formula, space group, case, functional, E_surf [J m-2]
ordered Mg₀.₈Zn₀.₂Te(010) surface, "Cmc2₁, No. 36", -, ML-r2SCAN+rVV10, 0.41
CuTe2S3N3, P6322, (10-10) surface, ML-r2SCAN+rVV10, 0.23
Bi₃S₅(0001) surface, "R3̄m, No. 166", -, ML-RPBE, 0.03
Ba₄Cd₃ZnHf₈O₂₄(001) surface, "Pm, No. 6", -, ML-DFT (r2SCAN), 1.15
Cu₂Pt₅(112) surface, "C2/c, No. 15", -, ML-DFT (r2SCAN), 1.64
Tl2Mn2GeSeS2, P-1, (10-1) surface, ML-r2SCAN+rVV10, 0.34
TiSi2, Cmcm, (021) surface, ML-DFT (PBEsol), 1.78
ordered Ni₄Se₀.₅S₄.₅(101̄1) surface, "R3m, No. 160", -, ML-DFT (r2SCAN), 0.61